Surrogate-model predictions for materials that may not exist (not simulated directly):

crystal	space group	case	theory	remark	result
C16H15NO2	#2	-	ML-r²SCAN+rVV10	-	rigidity modulus 5 GPa
Cr1 Cs2 O4	#62	temperature: 300 K	ML-DFT-r2SCAN	-	lattice thermal conductivity κ_l in the absence of isotopic disorder 0.6 W m-1 K-1
Y8AgGe5	I-4	-	ML-DFT-r2SCAN	-	ħω_p 1.2 eV
a-Se59As22Te19	-	-	ML-r²SCAN+D3	a learned potential made the glass	formation energy 0.0 eV atom⁻¹
Ge1 O6 Re2 (1 1 1) surface	#60	from the bulk band edges	ML-DFT-HSE06	-	E_vac − E_VBM 6.0 eV
film of RhSn2 on 6H-SiC (0001)	-	-	ML-DFT-r2SCAN	-	interfacial energy 1.5 J m-2
a-SiO2–MgO–Ta2O5 (61.4 mol% SiO2, 32.8 mol% MgO, 5.8 mol% Ta2O5)	-	-	an ML model of a learned potential	-	density 3.1 g/cc
Li8CoPd3Si4	P-43m	-	ML-DFT-r2SCAN	-	incompressibility 84 GPa
a-In2O3–La2O3–ZrO2–SnO2 (49.2 mol% In2O3, 17.5 mol% La2O3, 23.3 mol% ZrO2, 10 mol% SnO2)	-	-	ML-DFT-r2SCAN	a learned potential made the glass	static relative permittivity 19
In0.125Ga0.875As–MgS0.625Se0.375 heterointerface on GaAs(110)	-	-	ML-HSE06+SOC	this method failed a lab check	VBM of In0.125Ga0.875As relative to MgS0.625Se0.375 2.2 eV
V	#229	dilute solid solution of sulfur	ML-DFT-r2SCAN	-	solution energy relative to the elemental solute -1.5 eV
Ag1 Al1 O2	#15	-	ML-r²SCAN+U	without LO-TO splitting	highest optical phonon frequency at Γ 754 cm-1
R3m MoS2(0001) on P4/nmm NdSF(001)	-	-	ML-r²SCAN+rVV10 with HSE06 band edges	4f levels left out	VBM of MoS2 relative to NdSF 1.3 eV
amorphous Co49Fe33P18	-	-	ML-DFT-r2SCAN	a learned potential made the glass	formation energy -0.1 eV atom⁻¹
CsGaO2	R-3m	(01-12) surface	ML-RPBE	-	adsorption energy of atomic chlorine at the GGA-RPBE level -0.2 eV
orthorhombic BaBr2 (001)/cubic GaAs (110) interface, coincidence cell 2	-	-	ML-r²SCAN+rVV10	this method failed a lab check	interfacial work of separation 0.3 J m-2
LuBeAlO4	Pnma	-	ML-DFT-r2SCAN	-	E_f -3.4 eV atom⁻¹
film of ErBi on AlGaAs2 (110)	-	-	ML-DFT-r2SCAN	-	interfacial energy 0.2 J m-2
F1 Li1	#186	-	ML-DFT-r2SCAN	-	ion-clamped dielectric constant 1.9
Ca2 La1 Sc3 Se8 (2 1 1) surface	#221	-	ML-DFT-r2SCAN	-	E_vac − E_VBM 5.3 eV
Fm-3m La(110) on I41/amd YVO4(100)	-	-	ML-r²SCAN+rVV10 with HSE06 band edges	this method failed a lab check	electron Schottky barrier 0.3 eV
S1 Zn1	#160	substitutional fluorine on the sulfur site	ML-r²SCAN with HSE06 band edges	further charges may be stable	(+1/0) defect level above the top of the valence band 2.7 eV
β-Ta2N (0001) contact on hexagonal GaN (11-20)	-	-	ML-r²SCAN+rVV10 with HSE06 band edges	this method failed a lab check	electron Schottky barrier 0.8 eV
Ca2MgPt3Ge4	P-4m2	-	ML-DFT-r2SCAN	-	ħω_p 5.0 eV
O4 Ti3 Zr1 (1 1 0) surface	#221	-	ML-DFT-r2SCAN	-	work function φ 2.9 eV
Al1 Mg2 Sr1	#63	neutral vacant magnesium site, Mg-rich chemical potentials	ML-DFT-r2SCAN	-	ΔE_f 1.1 eV
CaHf0.5Ti0.5O3/CaHf0.25Sn0.75O3 on K0.5Na0.5NbO3(001)	-	-	an ML model of a dielectric-dependent hybrid+SOC	this method failed a lab check	VBM of CaHf0.5Ti0.5O3 relative to CaHf0.25Sn0.75O3 0.5 eV
Hf1 Pb1 S4 Tl2	#15	temperature: 300 K	ML-r²SCAN+rVV10	-	lattice thermal conductivity κ_l in the absence of isotopic disorder 1.0 W m-1 K-1
Cr2 Ni1 O8 Sr1	#148	-	ML-r²SCAN+U	without LO-TO splitting	highest optical phonon frequency at Γ 966 cm-1
Be1 Mg2 O3	#164	vacant magnesium site, in the growth environment that most promotes this defect	ML-r²SCAN with HSE06 band edges	further charges may be stable	defect formation energy at mid-gap -0.5 eV
CaTaS3	Pnma	-	ML-DFT-r2SCAN	-	rigidity modulus 39 GPa
Mn1 O5 Ti2 (1 1 0) surface	#55	from the bulk band edges	ML-DFT-r2SCAN	-	E_vac − E_VBM 5.4 eV